Machine-learning estimates, not calculations

| formula | symmetry | system | theory | remark | result |
|---|---|---|---|---|---|
| HfO2 | Pca21 | B on Hf's site next to Sc on Hf's site | ML-predicted HSE06 | - | E_b for B_Hf^{2-} + Sc_Hf^{1-} ⇌ (B_Hf-Sc_Hf)^{3-} (energy released on pairing) -0.11 eV |
| 4H-SiC | P63mc | Ag on C's site next to C on Si's site | surrogate HSE06 | shallow levels aren't counted | (1-/0) acceptor level above the valence band 1.61 eV |